Estimates, from a fitted model

Each compound, then its ML-estimated polycrystalline Young's modulus [GPa]
Y0.87Nb0.13Ga2: 137
Ti0.99Nb0.01C: 465
Nb1.7Mn1.3: 215
Al3NdO8Sr2: 143
Ta0.54Fe0.37Al0.0873In0.0027: 251
HfPt2: 195
rhombohedral NiO3Si (R-3c): 243
CSiZr2: 257
Ti0.09V0.91C: 454
Ga2GdSr: 72
Eu2MnGe2O7: 92
ZrAsRh: 214
Tb2AlB2: 173
monoclinic CuTl (C2/m): 49.1
Mn5Pt2: 177
VCr3: 268
Al10Au2Er: 132
Ta0.33Fe0.45Al0.154Si0.066: 291
cubic NiPTi (F-43m): 257
LaHo2TaO7: 203
Cr2O8PV: 167
HfN2Ti2: 326
cubic Zr0.77Nb0.23C (Fm-3m): 438
Gd2O7SrY2: 171